Estimates, from a fitted model

Columns: ML-estimated band gap [electron-volts]; ML-estimated Debye temperature Θ_D [K]; ML-estimated elastic modulus [GPa]; ML-estimated modulus of rigidity [GPa]; ML-estimated volume per atom [Å³]
CsZn₂BiCl₂O₃, 4.02 190 37.8 14.5 23.0
GaN₀.₈₄As₀.₁₆, 2.17 550 231 96 12.90
BaY₃HBr₁₀, 4.85 160 25.9 9.9 30.8
La₈As₂S₁₅, 2.39 280 77 30.2 24.3
K4V6Zn3Ge4Se28, 1.33 180 32.0 12.4 26.0
MgAg₂Sn₀.₅Ge₀.₅Se₄, 1.65 190 38.9 14.2 25.8
Lu0.93Eu0.07PO4, 8.46 480 175 69 11.68
Lu₂TeS₂, 2.31 210 72 27.8 27.1
Mg0.6Zn0.4Se, 3.52 260 54 20.1 24.5
Sr₄Cu₃Te₃RhF₉, 1.60 240 60 23.5 17.97
Y(AgTe)₃, 0.63 170 44.1 16.7 26.8
TlLaS₃, 2.01 210 54 21.4 25.7
Li₀.₉K₀.₁AlSi₂O₆, 8.40 780 202 82 9.96
LiPPdS₄, 1.87 230 31.4 12.4 21.5
Rb4Sm2Gd8Ag8Te21, 1.26 160 45.4 18.3 31.4
InGe2Bi3Se8, 0.73 180 49.3 19.7 26.3